Compound & Space group & Case & Functional & Remark & Result \\
\hline
amorphous Hf40Al26Ge18Zr16 oxide & - & - & ML-r2SCAN+rVV10 & a learned potential made the glass & mass density ρ$_{m}$ 6.5 g cm⁻³ \\
Zr(0001)/rhombohedral perovskite-type LaAlO$_{3}$(10$\bar{1}$4) & - & - & ML-r2SCAN+rVV10 & this method failed a lab check & work of separation (WoS) 2.1 J/m^2 \\
Hf$_{3}$Ti$_{2}$GePd$_{6}$ & R3 & point defect v$_{Pd}^{0}$, Pd-rich & ML-r2SCAN & - & E$_{f}$ 2.0 eV \\
junction between β-(Al$_{0.375}$Ga$_{0.625}$)$_{2}$O$_{3}$ and β-Al$_{1.5}$In$_{0.25}$Ga$_{0.25}$O$_{3}$ (substrate: β-In$_{0.25}$Ga$_{1.75}$O$_{3}$(010)) & - & - & an ML model of a dielectric-dependent hybrid with spin–orbit coupling & this method failed a lab check & conduction band offset of β-Al$_{1.5}$In$_{0.25}$Ga$_{0.25}$O$_{3}$ with respect to β-Al$_{0.75}$Ga$_{1.25}$O$_{3}$ 0.2 eV \\
Fe$_{2}$O(NO$_{3}$)$_{4}$ & R3 & - & ML-r2SCAN+U & - & heat of formation -0.6 eV per atom \\
V$_{4}$BeB$_{4}$ & Pmmn & - & ML-r2SCAN & - & estimated E$_{g}$ 0.0 eV \\
Rh & Fm-3m & dilute Ag solute & ML-r2SCAN & - & enthalpy of solution from the pure element 1.1 eV \\
HoGeIrPd$_{8}$ & I4mm & - & ML-r2SCAN & - & heat of formation -0.4 eV per atom \\
amorphous Sc$_{2}$O$_{3}$-doped SnO$_{2}$ (23.5 mol% Sc$_{2}$O$_{3}$) & - & - & ML-r2SCAN+rVV10 & a learned potential made the glass & Young's modulus of elasticity 132 GPa \\
K2Na4Be2S5 & P42/mnm & S vacancy & ML-r2SCAN with HSE06 band edges & further charges may be stable & (0/+) donor level above the valence band 2.5 eV \\
AlAs (aluminum arsenide) & P6$_{3}$mc & point defect Sn$_{As}$ & ML-r2SCAN+rVV10 with HSE06 band edges & further charges may be stable & (-/0) acceptor level above the valence band 0.7 eV \\
CrZrSbO6 & P42nm & - & ML-HSE06 & - & estimated E$_{g}$ 4.2 eV \\
Ba$_{6}$Na$_{3}$Ge$_{2}$Sb$_{2}$As$_{5}$ & P$\bar{6}$2m & - & ML-r2SCAN+rVV10 & - & estimated E$_{g}$ 0.3 eV \\
Na3ScV2O8 & Pnnm & - & ML-r2SCAN & - & estimated E$_{g}$ 3.7 eV \\
SrPd$_{4}$Bi$_{12}$ & I4/mmm & (101) surface plane & ML-r2SCAN+rVV10 & - & E$_{surf}$ 0.6 J/m^2 \\
Mg6Zr21C26 & Fm-3m & - & ML-r2SCAN & - & K$_{0}$ 193 GPa \\
MnFeAs4 & P2/m & (001) surface & an ML model of the study of adsorption in HSE06+D4 (starting from r2SCAN+rVV10's structures) & - & energy of adsorption of CO from the D4-corrected HSE06 hybrid functional -1.3 eV \\
Ag$_{2}$InSbO$_{6}$ & P1 & temp. 300 K & ML-r2SCAN & - & κ$_{lat}$ without phonon-isotope scattering 5 W/m·K \\
K$_{3}$Ac$_{3}$HfO$_{8}$ & R$\bar{3}$m & - & ML-HSE06 & - & estimated E$_{g}$ 4.4 eV \\
Sr$_{2}$InGaS$_{5}$ & Cmc2$_{1}$ & point defect La$_{Sr}$ & ML-r2SCAN with HSE06 band edges & further charges may be stable & (0/+) donor level above the valence band 2.8 eV \\
silver cadmium fluoride (AgCdF3) & Pnma & - & ML-r2SCAN & - & shear modulus 15 GPa \\
NaAgRe2O8 & I-4 & - & ML-r2SCAN & - & electronic dielectric permittivity ε$_{el}$ (r2SCAN meta-GGA) 3.7 \\
amorphous Mg49Si42Zr9 oxide & - & - & ML-r2SCAN+rVV10 & a learned potential made the glass & mass density ρ$_{m}$ 3.1 g cm⁻³ \\
NaLiAc$_{6}$Po$_{2}$Te$_{2}$ & I4/mmm & - & ML-r2SCAN+rVV10 & - & shear modulus 20 GPa \\
GaScO$_{3}$ & R$\bar{3}$ & (0001) surface plane, from the bulk band edges & ML-r2SCAN & - & valence band maximum below the vacuum level 6.8 eV \\
TiAl(101) on Sn-ended CaSnO3(010) (orthorhombic perovskite structure) & - & - & ML-r2SCAN+rVV10 with HSE06 band edges & - & n-type barrier height 0.6 eV \\
Mg3NbAl3V3Mo & P4mm & - & ML-r2SCAN & - & heat of formation -0.1 eV per atom \\
Ca$_{2}$AuZn$_{2}$ & C2/m & (110) surface plane & ML-r2SCAN & - & E$_{surf}$ 0.8 J/m^2 \\
W$_{3}$Se$_{5}$S$_{5}$ & P2$_{1}$ & point defect v$_{W}$, Δμ at the growth limit of lowest defect ΔH$_{f}$ & ML-r2SCAN with HSE06 band edges & further charges may be stable & ΔH$_{f}$ (E$_{F}$ = E$_{VBM}$ + E$_{g}$/2) 3.0 eV \\
Sn2MoSe6 & Pnnm & at 300 K & ML-r2SCAN & - & κ$_{lat}$ without phonon-isotope scattering 4 W/m·K \\
Pt$_{2}$InSn & Pmmn & (001) surface plane & ML-r2SCAN & - & work function Φ 4.4 eV \\
Cmcm Sr3Sn2O7(100) on Fm-3m SrO(100) & - & - & ML-r2SCAN+rVV10 & this method failed a lab check & work of interfacial separation 0.9 J/m^2 \\